Properties predicted by machine learning for known or invented materials.

Calculations on ZrSbNi2 (P4/mmm) with ML-DFT (r2SCAN) yield a wavelength (dip in reflectance) of 511 nm.
Calculations on cesium hexachlorotungstate(IV) (I4/mmm) with ML-r2SCAN+U+rVV10 yield a gap slope with pressure of -62 meV/GPa.
With ML-r2SCAN+rVV10, we obtain for ordered Cs0.5K0.5Br (R-3m) a distance to the next conduction band of 1.67 eV.
With ML-r2SCAN shifted to the HSE06 gap, we obtain for FrLu3F10 (P3m1) an efficiency of an ideal solar cell 0.5 μm thick by direct absorption of 0.0 %.